Surrogate-model predictions

Calculations on the +2 state of diffusing Co interstitials in TiO2 in I41/amd (anatase) with ML-predicted r2SCAN yield a hopping barrier for long-range diffusion of 0.79 eV.
Calculations on the first-neighbour pair formed by the H interstitial and the P_As substitutional defect in cubic AlAs with ML-HSE06 yield a binding energy with pair and constituents neutral of 0.36 eV.
Calculations on Si on C's site next to interstitial Cu in diamond with ML-estimated HSE06 (remark: shallow levels aren't counted) yield a transition level for 0/-1 relative to the VBM of 4.2 eV.
Calculations on Sn at a site normally held by Al as a nearest neighbour of one F atom in an interstitial position in rhombohedral LaAlO3 with ML-predicted HSE06 yield a binding energy (Fermi level at the valence band's top) of -0.01 eV.
With ML-estimated HSE06, we obtain for Cl on S's site next to Ga on Mo's site in bulk 2H-MoS2 (remark: shallow levels aren't counted) a distance of the 0/-1 level below the conduction band of 1.39 eV.
Calculations on As on the Ga site paired with K in place of one Ga atom in zinc-blende GaAs in F-43m with ML-estimated HSE06 yield a binding energy (positive if they attract) (As_Ga(+1) + K_Ga(-1) → As_Ga–K_Ga(0)) of 1.31 eV.
Calculations on vacancy-mediated Be_Y (V_Y partner) in the -4 charge state in rhombohedral YOF with ML-predicted r2SCAN yield a migration enthalpy of 2.34 eV.
Calculations on a complex of Ga at a P site and a Cu interstitial in cubic GaP with estimated HSE06 yield a neutral binding energy of 2.1 eV.
Calculations on the nearest-neighbour pair of a single Se atom replacing Si and O occupying one Si site in diamond cubic Si in Fd-3m with ML-HSE06 yield an energy released by the reaction O_Si(0) + Se_Si(+1) → O_Si–Se_Si(+1) of 2.46 eV.
With ML-HSE06, we obtain for one Cu atom in place of a host Ga atom adjacent to Mg substituting for Ga in wurtzite GaN in P63mc (remark: shallow levels aren't counted) a CBM-referenced depth of ε(-1/-2) of 2.08 eV.
With surrogate HSE06, we obtain for an I_O substitution paired with Si replacing a Hf atom in HfO2 in Pca21 a binding energy for I_O(+1) + Si_Hf(0) → I_O–Si_Hf(+1) of 1.76 eV.
With ML-estimated HSE06, we obtain for the Ca-on-Zr substitution in the first coordination shell of C substituting for Zr in zircon-type ZrSiO4 (remark: shallow levels aren't counted) a ε(+1/0) above the valence band maximum of 0.55 eV.
With ML-predicted r2SCAN, we obtain for the +1 state of the interstitial Mo atom in zinc-blende ZnTe a migration barrier of 1.03 eV.
With estimated HSE06, we obtain for molybdenum on the silicon site next to a missing silicon atom in HfSiO4 in I41/amd an energy released by the reaction Mo_Si(-1) + v_Si(-4) → Mo_Si–v_Si(-5) of -0.79 eV.
Calculations on mobile interstitial Be, q = 0 in Si3N4 in P63/m (β-phase) with ML-predicted r2SCAN yield a migration energy of 0.63 eV.
With surrogate HSE06, we obtain for Na in place of one Ga atom beside a Mg atom occupying a Ga site in CuAu-I ordered InGaAs2 in P-4m2 (an ordered alloy) (remark: shallow levels aren't counted) a 0/-1 level relative to the VBM of 0.13 eV.
With estimated HSE06, we obtain for a La_B substitution beside Ga in place of one B atom in cubic BN (remark: shallow levels aren't counted) a transition level above valence band (+2/+1) of 0.28 eV.
With estimated HSE06, we obtain for the As_N-Ca_Al complex in w-AlN (remark: shallow levels aren't counted) a ε(+1/0) above the valence band maximum of 1.6 eV.
With ML-predicted HSE06, we obtain for Sn occupying one Al site adjacent to a single Li atom replacing Al in sapphire (Al2O3) (remark: shallow levels aren't counted) a +1/0 charge-state transition energy above the VBM of 0.83 eV.
With surrogate HSE06, we obtain for a nearest-neighbor pair of a Sn_Si substitution and As in place of one O atom in alpha-quartz SiO2 in P3221 a binding energy (attraction positive) for As_O(+2) + Sn_Si(0) → As_O–Sn_Si(+2) of 1.83 eV.
Calculations on a nearest-neighbor pair of a Ga atom at an interstitial site and an As atom occupying a Ga site in β-Ga2O3 with ML-predicted HSE06 (remark: shallow levels aren't counted) yield a +3/+1 ionization level above the VBM of 3.51 eV.
Calculations on a nearest-neighbor pair of Ca in place of one In atom and a Ca atom occupying an In site in bixbyite In2O3 in Ia-3 with ML-HSE06 (remark: shallow levels aren't counted) yield a ε(+1/0) above the valence band maximum of 0.64 eV.
With estimated HSE06, we obtain for P substituting for Y as a nearest neighbour of the V_Y defect in cubic Y2O3 in Ia-3 a binding energy of the neutral pair of 5.56 eV.
Calculations on a complex of potassium substituting for copper and a tellurium atom occupying an oxygen site in Cu2O in Pn-3m with ML-estimated HSE06 yield a binding energy when E_F lies at mid-gap of 0.12 eV.
Calculations on vanadium hopping between interstitial positions in rutile SnO2 (net charge +5) with estimated DFT-r2SCAN yield a migration barrier of 0.71 eV.
With ML-predicted HSE06, we obtain for the nearest-neighbour configuration of one C atom in place of a host Zr atom and an interstitial O atom in monoclinic ZrO2 (remark: shallow levels aren't counted) an energy of the -2/-4 transition above the valence band top of 4.58 eV.
Calculations on the Be_Hf-Ga_Hf pair in HfZrO4 in Pc (an ordered alloy) with surrogate HSE06 yield a binding energy (positive if they attract) (Be_Hf(-2) + Ga_Hf(-3) → Be_Hf–Ga_Hf(-5)) of -0.22 eV.
Calculations on the nearest-neighbour pair of Y occupying one C site and O occupying one C site in 4H-SiC with surrogate HSE06 yield a binding energy (positive if they attract) (between neutral defects) of 2.29 eV.
Calculations on the 1NN complex of substitutional Zn on the W site with the Ba-on-W substitution in 2H-WS2 in P63/mmc with surrogate HSE06 yield a binding energy of the -3 complex of 0.37 eV.
Calculations on vacancy-mediated iron diffusion in Sc2O3 in Ia-3 (bixbyite, on Sc's site, paired with a vacancy of Sc, charge -2) with ML-r2SCAN yield a migration barrier of 2.49 eV.
Calculations on the 1NN complex of the F interstitial with Zr on the Zn sublattice in cubic ZnSe with estimated HSE06 yield a binding energy (positive if they attract) (between neutral defects) of 2.39 eV.
With ML-estimated r2SCAN, we obtain for the +2 state of Te on the N site paired with a N vacancy in Si2N2O in Cmc21 (orthorhombic) a migration energy of 4.43 eV.